Surrogate-model predictions

ML-predicted r²SCAN+rVV10 gives Fm-3m Ir2P(110) on I4mm Pb2ZrTiO6(110) [perovskite (100)] (remark: this method failed a lab check: work of separation) a work of separation of 1.53 J/m².
ML-predicted r²SCAN+rVV10 gives F-43m InP(110) on R-3m Ge4As2Te7(0001) a work of separation of 0.26 J/m².
ML-predicted r²SCAN+rVV10 gives P63mc MgTe(10-10) on Cmcm InI(010) a work of separation of 0.34 J/m².
ML-predicted r²SCAN+rVV10 predicts that a P6/mmm yttrium disilicide (101̄1)/C2/c lanthanum niobate (010) junction (remark: this method failed a lab check: work of separation) has a work of separation of 0.9 J/m².
ML-predicted r²SCAN+rVV10 gives a P6̄m2 tantalum nitride (101̄0)/R3̄m copper aluminum oxide (011̄2) junction (remark: this method failed a lab check: work of separation) a work of separation of 2.07 J/m².
ML-predicted r²SCAN+rVV10 gives a P6̄2m palladium silicide (112̄1)/Fm3̄m barium fluoride (110) junction (remark: this method failed a lab check: work of separation) a work of separation of 0.53 J/m².
ML-predicted r²SCAN+rVV10 predicts that a Fm3̄m copper(100)/Pna2₁ magnesium silicon nitride (100) junction (remark: this method failed a lab check: work of separation) has a work of separation of 1.87 J/m².
ML-predicted r²SCAN+rVV10 gives a Pm3̄m CoGa(110)/Fm3̄m lithium bromide (100) junction (remark: this method failed a lab check: work of separation) a work of separation of 0.31 J/m².
ML-predicted r²SCAN+rVV10 gives an Im3̄m lithium(110)/R3̄m RbYS₂(101̄4) junction (remark: this method failed a lab check: work of separation) a work of separation of 0.56 J/m².
ML-predicted r²SCAN+rVV10 gives a Pm3̄m cobalt aluminide (110)/P6₃/mmc scandium monotelluride (101̄0) junction a work of separation of 1.32 J/m².
ML-predicted r²SCAN+rVV10 gives a P6₃/mmc chromium aluminum carbide (0001)/P4₁32 Nb₃Al₂C(100) junction a work of separation of 4.66 J/m².
ML-predicted r²SCAN+rVV10 gives a P4/nmm TaMoN(001)/Fd3̄m TiW(111) [bcc (111)] junction a work of separation of 3.39 J/m².
ML-predicted r²SCAN+rVV10 predicts that P63/mcm Ta5N6(0001) on Pm-3m PrHg(100) has a work of separation of 2.97 J/m².
ML-predicted r²SCAN+rVV10 predicts that a C2/c tin niobate (001)/P4₂/mnm manganese(II) fluoride (101) junction has a work of separation of 1.04 J/m².
ML-predicted r²SCAN+rVV10 gives Fm-3m ScB12(110) on P42/mnm MoO2(100) a work of separation of 2.65 J/m².
ML-predicted r²SCAN+rVV10 predicts that a P4/mmm NbIr(101)/Cmcm Nb₂B₃(010) junction has a work of separation of 4.29 J/m².
ML-predicted r²SCAN+rVV10 gives the sodium(110)–antifluorite-structured lithium oxide (110) interface (remark: this method failed a lab check: a work of adhesion's change between two substrates) a work of separation of 0.4 J/m².
ML-predicted r²SCAN+rVV10 predicts that Cmcm ZrSi2(010) on Fm-3m BaF2(110) (remark: this method failed a lab check: work of separation) has a work of separation of 0.76 J/m².
ML-predicted r²SCAN+rVV10 gives a C2/m Nb₆C₅(111̄)/P3̄m1 titanium diselenide (0001) junction a work of separation of 1.86 J/m².
ML-predicted r²SCAN+rVV10 predicts that Fm-3m Pd(111) on P6422 TaSi2(0001) has a work of separation of 5.06 J/m².
ML-predicted r²SCAN+rVV10 predicts that an I4₁md niobium phosphide (101)/P6₃22 nickel nitride (112̄1) junction has a work of separation of 3.73 J/m².
ML-predicted r²SCAN+rVV10 predicts that P63mc BeO(11-20) on Pnnm CaCl2(100) has a work of separation of 0.35 J/m².
ML-predicted r²SCAN+rVV10 predicts that an Im3̄m sodium(110)/F4̄3m beryllium telluride (110) junction (remark: this method failed a lab check: work of separation) has a work of separation of 0.51 J/m².
ML-predicted r²SCAN+rVV10 predicts that P-31c Ti3O(0001) on R-3 CrCl3(0001) (remark: this method failed a lab check: work of separation) has a work of separation of 1.04 J/m².